compound; symmetry; case; functional; result
Ca2Y2Zr2Cr2TeO14; C2; temperature: 300 K; ML-r2SCAN+U; κ-weighted median phonon speed 2.99 km s⁻¹
Sr4SnP; P4/mmm; -; ML-r²SCAN; imaginary part of the interband dielectric function at 3 eV 8.5